crystal, space group, system, theory, result
Ni2PtSi4, "Pnma, No. 62", (201) facet, ML-r2SCAN, Cl adsorption energy (r2SCAN) -1.51 eV
Bi4N2F, "R-3m, No. 166", (0001) facet, "ML-BEEF-vdW, on RPBE's structures", E_ads of OOH (BEEF-vdW) 3.89 eV
Sr4GeSb, "C2/c, No. 15", (22-1) facet, ML-RPBE, "CO adsorption energy using the revised PBE functional of Hammer, Hansen and Nørskov -0.97 eV"
Lu2Ni2In, "P4/mbm, No. 127", (100) facet, an ML model of the study of adsorption in HSE06+D4 (starting from r2SCAN's structures), adsorption energy of oxygen from HSE06 with the D4 dispersion correction -2.37 eV
HfTi4Sn, P6/mmm, (0001) surface, ML-r2SCAN, F adsorption energy (r2SCAN) -3.03 eV
Ti5Bi, "Cmmm, No. 65", (010) facet, ML-r2SCAN, OH adsorption energy (r2SCAN) -2.57 eV
CoAl2Ge, "Cmce, No. 64", (100) facet, ML-RPBE, "CH3 adsorption energy using the revised PBE functional of Hammer, Hansen and Nørskov 0.62 eV"
Ba6Ti3AsCN4, "I4mm, No. 107", (100) facet, an ML model of the study of adsorption in HSE06 (starting from r2SCAN's structures), S adsorption energy (HSE06) -3.20 eV
Fe2Te3O8, "C2/m, No. 12", (100) facet, ML-r2SCAN, CO adsorption energy (r2SCAN) -0.44 eV
ZrTi4Se10, "P-3m1, No. 164", (10-10) facet, ML-RPBE, RPBE-calculated hydrogen adsorption energy ΔE_H* 0.07 eV
Er2Sc3Co12B5, "Cmm2, No. 35", (110) facet, an ML model of the study of adsorption in HSE06 (starting from r2SCAN+rVV10's structures), S adsorption energy (HSE06) -3.24 eV
TiSi, "Pnma, No. 62", (010) facet, ML-RPBE, RPBE-calculated hydrogen adsorption energy ΔE_H* -0.09 eV
ZrTa5N6, C2/m, (131) surface, ML-RPBE, RPBE-calculated carbon adsorption energy ΔE_C* 2.28 eV
CaAuBi, "P21/m, No. 11", (10-1) facet, ML-r2SCAN, N adsorption energy (r2SCAN) 1.10 eV
Ca2YN18, "P4/mmm, No. 123", (001) facet, ML-r2SCAN, H2O adsorption energy (r2SCAN) -0.82 eV
Hf2MoTl, "P4/mmm, No. 123", (112) facet, ML-RPBE, RPBE-calculated nitrogen adsorption energy ΔE_N* -2.20 eV
EuMn4B, "P6/mmm, No. 191", (10-12) facet, ML-RPBE, RPBE-calculated oxygen adsorption energy ΔE_O* -1.82 eV
Ca3GaAs3, "Pnma, No. 62", (100) facet, an ML model of the study of adsorption in HSE06 (starting from r2SCAN's structures), H adsorption energy (HSE06) 0.61 eV
BeSe, F-43m, (211) surface, an ML model of the study of adsorption in HSE06 (starting from r2SCAN's structures), energy of adsorption of CO from the Heyd–Scuseria–Ernzerhof (HSE06) functional -0.61 eV
LaCoB5O10, P21/c, (110) surface, an ML model of the study of adsorption in HSE06 (starting from r2SCAN's structures), S adsorption energy (HSE06) 0.99 eV
Sn6TiO8, "P63mc, No. 186", (11-20) facet, an ML model of the study of adsorption in HSE06 (starting from r2SCAN's structures), H adsorption energy (HSE06) 0.26 eV
LiNd2S3, "Immm, No. 71", (001) facet, ML-RPBE, RPBE-calculated oxygen adsorption energy ΔE_O* -0.36 eV
Ba3AlN3, P63/m, (0001) surface, ML-RPBE, RPBE-calculated nitrogen adsorption energy ΔE_N* 0.70 eV
In10Co3Rh2Se10, "Ibam, No. 72", (010) facet, an ML model of the study of adsorption in HSE06+D4 (starting from r2SCAN's structures), adsorption energy of oxygen from HSE06 with the D4 dispersion correction 1.54 eV